B2O3-Al2O3-ZnO glass (29.8 mol% Al2O3 and 7.7 mol% ZnO, balance B2O3) was studied in ML-r2SCAN+rVV10 (remark: a learned potential made the glass), where its ΔEf equals -2.69 eV/atom. non-crystalline Co46Al29Ti25 was studied in ML-r²SCAN (remark: a learned potential made the glass), where its ΔEf equals -0.24 eV/atom. B0.21H0.79 glass (mass density 2.933 g cm⁻³) was studied in ML-r2SCAN+rVV10 (remark: a learned potential made the glass), where its ΔEf equals -0.04 eV/atom. Ta2O5-TiO2-HfO2 glass (29.9 mol% Ta2O5 and 29.9 mol% HfO2, balance TiO2) was studied in ML-r2SCAN+rVV10 (remark: a learned potential made the glass), where its ΔEf equals -3.25 eV/atom. amorphous Ge42Sb11Te30S17 was studied in ML-r2SCAN+rVV10 (remark: a learned potential made the glass), where its ΔEf equals 0.00 eV/atom. amorphous Zn65Al20Mg15 oxide was studied in ML-r2SCAN+rVV10 (remark: a learned potential made the glass), where its ΔEf equals -2.12 eV/atom. Within ML-r2SCAN+rVV10, Te70Ag17Ba13 glass (remark: a learned potential made the glass) is found to have a ΔEf of -0.27 eV/atom. amorphous Zn42Ga36Sn22 oxide was studied in ML-r2SCAN+rVV10 (remark: a learned potential made the glass), where its ΔEf equals -1.78 eV/atom.